# Properties predicted by machine learning for known or invented materials (not first-principles results)

Formula & Method & Remark & Young's modulus of elasticity [GPa] \\
\hline
amorphous In74Si16Ge10 oxide & ML-r2SCAN+rVV10 & a learned potential made the glass & 97 \\
a-Hf29.3Al7.3O50.7N12.7 & ML-r2SCAN+rVV10 & a learned potential made the glass & 161 \\
a-Pb-Ti-O (cation ratio Pb:Ti = 52:48) & ML-r2SCAN+rVV10 & a learned potential made the glass & 49.7 \\
a-La-W-Ti-O (cation ratio La:W:Ti = 51:35:14) & ML-r2SCAN+rVV10 & a learned potential made the glass & 63 \\
a-In-Ga-Si-O (cation ratio In:Ga:Si = 40:39:21) & ML-r2SCAN+rVV10 & a learned potential made the glass & 98 \\
a-Ta-Si-Zr-Al-O (cation ratio Ta:Si:Zr:Al = 37:33:21:9) & ML-r2SCAN+rVV10 & a learned potential made the glass & 84 \\
a-Si-Al-Te-B-O (cation ratio Si:Al:Te:B = 42:23:19:16) & ML-r2SCAN+rVV10 & a learned potential made the glass & 56 \\
amorphous Al65Hf19Bi16 oxide & ML-r2SCAN+rVV10 & a learned potential made the glass & 127 \\
amorphous P39B22Mg21Si18 oxide & ML-r2SCAN+rVV10 & a learned potential made the glass & 55 \\
a-Ge-Te-Zr-Nb-O (cation ratio Ge:Te:Zr:Nb = 50:23:21:6) & ML-r2SCAN+rVV10 & a learned potential made the glass & 62 \\
amorphous Fe70La19Si11 oxide & ML-r2SCAN+rVV10 & a learned potential made the glass & 87 \\
a-Ta-Al-Zr-O (cation ratio Ta:Al:Zr = 64:19:17) & ML-r2SCAN+rVV10 & a learned potential made the glass & 102 \\
amorphous O33Si30N22C15 at 2.212 g/cm³ & ML-r2SCAN+rVV10 & a learned potential made the glass & 138 \\
a-Ge-Bi-Al-Zn-O (cation ratio Ge:Bi:Al:Zn = 70:14:9:7) & ML-r2SCAN+rVV10 & a learned potential made the glass & 53 \\
amorphous Si63Pt37 oxide & ML-r2SCAN+rVV10 & a learned potential made the glass & 64 \\
a-B-Si-Ca-Al-O (cation ratio B:Si:Ca:Al = 36:35:19:10) & ML-r2SCAN+rVV10 & a learned potential made the glass & 58 \\